crystal; space group; system; theory; remark; result
amorphous Si-Al-O-N (cation ratio Si:Al = 94:6, N/(N+O) = 0.12); -; -; ML-r²SCAN with HSE06's shift; "a learned potential made the glass; this method failed a lab check"; estimated Tauc gap energy E_T 6.37 eV
K3SbSe4; Pnma; -; ML-r²SCAN+rVV10; without LO-TO splitting; top zone-centre optical mode 266 cm⁻¹
R-3c Ni3C(01-12) on R-3m CuInO2(01-12); -; -; ML-r²SCAN+rVV10 with HSE06 band edges; this method failed a lab check; n-type Schottky barrier height 0.44 eV
NbOF3; Cmcm, orthorhombic; interstitial O (O(i)), at the allowed chemical potentials that minimize its formation energy; ML-r²SCAN+rVV10 with HSE06 band edges; further charges may be stable; formation energy with the Fermi level at midgap 2.51 eV